Estimated by a model fitted to DFT

1. ferroelectric orthorhombic hafnium(IV) oxide, nearest-neighbor K_i–Lu_Hf pair: ML-estimated HSE06 pair binding energy (neutral defects, positive = bound) 5.49 eV